Learned estimates of DFT results for known or invented materials.

Calculations on rhombohedral Al7Cu2Zr3 (R-3m, No. 166) with ML-DFT (r2SCAN) yield a C33 of 246 GPa.
Calculations on Y6Zn2Cu11Ir (C222) with ML-DFT (r2SCAN) yield a C33 of 144 GPa.
With ML-DFT (r2SCAN), we obtain for orthorhombic SnMnB (Cmmm, No. 65) a C33 of 150 GPa.
With ML-DFT (r2SCAN), we obtain for tetragonal Pb9VTa6Yb15 (I4mm, No. 107) a C33 of 91 GPa.
Calculations on Cu11O12 (C2/m) with ML-r2SCAN+U yield a C33 of 202 GPa.
Calculations on hexagonal Bi2SnY6 (P-62m, No. 189) with ML-r2SCAN+rVV10 yield a C33 of 90 GPa.
With ML-DFT (r2SCAN), we obtain for tetragonal Pd8Ni3CuHf12 (P4/mmm, No. 123) a C33 of 206 GPa.
Calculations on orthorhombic Ni3Ba4Si (Pmm2, No. 25) with ML-DFT (r2SCAN) yield a C33 of 27 GPa.
Calculations on Al5Ge2MoAs2O16 (P1) with ML-DFT (r2SCAN) yield a C33 of 150 GPa.
With ML-r2SCAN+rVV10, we obtain for monoclinic LaBiAg2Te4 (P2/m, No. 10) a C33 of 70 GPa.
Calculations on GdPaO4 (R-3m) with ML-DFT (r2SCAN) yield a C33 of 312 GPa.
With ML-DFT (r2SCAN), we obtain for Mn2NiIn (I-4m2) a C33 of 144 GPa.
Calculations on tetragonal ordered AgGa0.8Al0.2 (P4/mmm, No. 123) with ML-DFT (r2SCAN) yield a C33 of 112 GPa.
With ML-DFT (r2SCAN), we obtain for MgZn2Te3 (Imm2) a C33 of 70 GPa.
With ML-DFT (r2SCAN), we obtain for tetragonal CuRu3W2 (P4/mmm, No. 123) a C33 of 374 GPa.
With ML-r2SCAN+rVV10, we obtain for tetragonal Tl6Po3SeBr7 (P4/mmm, No. 123) a C33 of 42 GPa.
With ML-DFT (r2SCAN), we obtain for monoclinic Sn3FeBa2 (Cm, No. 8) a C33 of 65 GPa.
Calculations on Cr30Co8Sn18Ge10B3 (Pmm2) with ML-DFT (r2SCAN) yield a C33 of 173 GPa.
With ML-DFT (r2SCAN), we obtain for Ba2PdIr3Ge4 (P-4m2) a C33 of 138 GPa.
With ML-DFT (r2SCAN), we obtain for Y2ZrSi2 (P4/mbm) a C33 of 149 GPa.
With ML-DFT (r2SCAN), we obtain for orthorhombic Zn5IrFe4 (Pmmm, No. 47) a C33 of 217 GPa.
With ML-r2SCAN+rVV10, we obtain for triclinic C5H6N10O (P-1, No. 2) a C33 of 42 GPa.
With ML-r2SCAN+U, we obtain for CuAlO3 (Pnma) a C33 of 372 GPa.
With ML-DFT (r2SCAN), we obtain for MgPd2Al5 (Immm) a C33 of 140 GPa.